compound; space group; functional; result
K₃SiO₃; C2/m, monoclinic; ML-r2SCAN+rVV10; Debye characteristic temperature from the first moment of the phonon spectrum 594 K
RbTbZnTe₃; Cmcm, orthorhombic; ML-r2SCAN and r2SCAN+rVV10; lattice contribution to the static dielectric constant 6